A fitted model's guesses.

Compound & Space group & Functional & Imaginary dielectric function ε2 (interband only) at 3 eV \\
\hline
In3IrNb & I4mm & ML-r2SCAN meta-GGA & 16.6 \\
Ga2PtIrCa & P4/nmm & ML-r2SCAN meta-GGA & 9.2 \\
SnNbTh & Pnma & ML-r2SCAN meta-GGA & 16.4 \\
Rh2Ga3Sc12La3Ca11 & R3m & ML-r2SCAN meta-GGA & 7.52 \\
Pd3Sr4 & R-3m & ML-r2SCAN meta-GGA & 6.28 \\
Al4ScSr & F-43m & ML-r2SCAN meta-GGA & 16.0 \\
Mg7Li & P-6m2 & ML-r2SCAN meta-GGA & 2.21 \\
V3PtPd3Si & Immm & ML-r2SCAN meta-GGA & 18.4 \\
Ag5Cu4Ta & P4/mmm & ML-r2SCAN meta-GGA & 7.9 \\
Sr2SbCu2 & R-3m & ML-r²SCAN+rVV10 & 8.4 \\
Cr4PrP4 & I-42m & ML-r2SCAN meta-GGA & 12.3 \\
Y5As3Si & P6_3/mcm & ML-r2SCAN meta-GGA & 11.4 \\
Cu3La2Sb4 & P-4m2 & ML-r2SCAN meta-GGA & 16.1 \\
Y3Zn2In5Pd2Rh2 & P1 & ML-r2SCAN meta-GGA & 11.9 \\
Nb2Pt9Cu & P4/mmm & ML-r2SCAN meta-GGA & 25.8 \\
Ta3Zr4 & P6/mmm & ML-r2SCAN meta-GGA & 17.4 \\